# Approximate values from a learned model for materials that may not exist (not calculations)

Calculations on BeAl₃Co₂Au₆ (Pmmm) with ML-r²SCAN yield a zero point energy of 30.5 meV/atom. With ML-r2SCAN+SOC, we obtain for Fr₁₄Zr₇FeCu₁₄Te₃₀ (C222) a valence spin splitting of 1.32 meV. Calculations on Cr₂GaIrO₆ (R3) with ML-r2SCAN+U yield a lead of parallel spins over the best other order of -9 meV per magnetic atom. Calculations on Cu₂MnSn (Fm3̄m) with ML-r²SCAN yield an elastic constant (C11) of 128 GPa. Calculations on La₄CoPd₂ (C2/m) with ML-r²SCAN yield an interband ε2 (2 eV) of 18.8. Calculations on Ba₃NbSr₂S₉ (Cm) with ML-r2SCAN+U yield an elastic constant (C11) of 73 GPa. With ML-r²SCAN, we obtain for LaPd₆In₂ (Immm) a reflectance (650 nm) of 55.4 %. Calculations on Ti₂AlN(0001)/Pt₃Si(111̄), fit 3 with ML-r2SCAN+rVV10 yield a contact potential of -0.50 eV. Calculations on BaVFe₂O₅ (Pmma) with ML-r2SCAN+U yield an elastic constant (C12) of 109 GPa. Calculations on NaKGeS3 (C2/m) with ML-HSE06 yield a predicted band gap with spin-orbit coupling of 3.30 eV. Calculations on Cr6C5N (P-62m) with ML-r²SCAN yield a highest plasma frequency of 3.88 eV. Calculations on LaMnGeO₅ (C2/c) with ML-HSE06 yield a predicted band gap with spin-orbit coupling of 3.18 eV. With ML-r²SCAN, we obtain for NaWSbO6 (Imma) an electron polaron mass of 1.79 m_e. With ML-r2SCAN+rVV10, we obtain for Rb3Ca2PaS6 (C2/m) (at 300 K) a median speed (heat carriers) of 2.16 km/s. With ML-r²SCAN, we obtain for ScRhNi₂ (P4/mmm) a reflectance (450 nm) of 60.6 %. With ML-r2SCAN+rVV10, we obtain for GeO (P21/m) (at 300 K) a lattice thermal diffusivity of 4.1 mm²/s.